Machine-learning estimates, not calculations

formula & method & remark & work of separation [J/m²] \\
\hline
R-3 CaSnF6 (01-12)/Fm-3m CaF2 (110) stack & ML-r2SCAN+rVV10 & - & 0.61 \\
Ccce AuSn4 (001)/R-3m LaCuO2 (11-20) stack & ML-r2SCAN+rVV10 & this method failed a lab check: work of separation & 0.73 \\
P6222 TaGe2 (10-11)/Fm-3m RbCl (110) stack & ML-r2SCAN+rVV10 & this method failed a lab check: work of separation & 0.45 \\
Pmmn RuB2 (110)/Fm-3m CaSe (100) stack & ML-r2SCAN+rVV10 & this method failed a lab check: work of separation & 0.94 \\